crystal, method, remark, unrelaxed work of separation [J/m^2]
amorphous ZrO2–TaBa interface, ML-r2SCAN, a learned potential made the glass, 2.6